Values estimated by a neural network for known or invented materials (not simulated directly).

When Sb16Se33Si51 glass is calculated with ML-r²SCAN+rVV10 (remark: a learned potential made the glass), the elastic modulus (E) is 43 GPa.